Predictions of a model fitted to DFT for known or invented materials (not first-principles results)

ML-r2SCAN+rVV10 predicts that Sc2S3(001) [Fddd] on a PbSe(110) [Fm-3m] substrate (remark: this method failed a lab check) has a work of separation W_sep of 0.56 J/m2.
ML-r2SCAN+rVV10 gives TmAu(100) [Pm-3m] on a MgTiO3(0001) [R-3] substrate, lattice match 4 (remark: this method failed a lab check) a work of separation W_sep of 2.69 J/m2.
ML-r2SCAN+rVV10 gives Fm-3m HfC(100) on F-43m GaP(110) (remark: this method failed a lab check) a work of separation W_sep of 1.03 J/m2.
ML-r2SCAN+rVV10 gives MgTa2O6(101) [P42/mnm] on a VP(10-10) [P63/mmc] substrate (remark: this method failed a lab check) a work of separation W_sep of 1.05 J/m2.
ML-r2SCAN+rVV10 predicts that Ta3Al2C(100) [P4132] on an Al(111) [Fm-3m] substrate (remark: this method failed a lab check) has a work of separation W_sep of 3.24 J/m2.
ML-r2SCAN+rVV10 predicts that ScAs(100) [Fm-3m] on an Au2O3(110) [Fdd2] substrate (remark: this method failed a lab check) has a work of separation W_sep of 3.57 J/m2.
ML-r2SCAN+rVV10 predicts that Im-3m Ra(110) on P4mm BaTiO3(110) (remark: this method failed a lab check) has a work of separation W_sep of 1.51 J/m2.
ML-r2SCAN+rVV10 gives GaSe(0001) [P63/mmc] on an AlF3(10-14) [R-3c] substrate (remark: this method failed a lab check) a work of separation W_sep of 0.16 J/m2.
ML-r2SCAN+rVV10 gives Cmcm CaAg(001) on I-42m Ag2ZnSnS4(001) (remark: this method failed a lab check) a work of separation W_sep of 1.71 J/m2.
ML-r2SCAN+rVV10 predicts that P-3m1 ZrS2(0001) on Fm-3m MgO(100) (remark: this method failed a lab check) has a work of separation W_sep of 0.38 J/m2.
ML-r2SCAN+rVV10 predicts that CdCl2(0001) [R-3m] on a CuAl2(211) [I4/mcm] substrate (remark: this method failed a lab check) has a work of separation W_sep of 0.29 J/m2.
ML-r2SCAN+rVV10 gives P42/mnm TaO2(100) on P4mm BaTiO3(110) (remark: this method failed a lab check) a work of separation W_sep of 1.94 J/m2.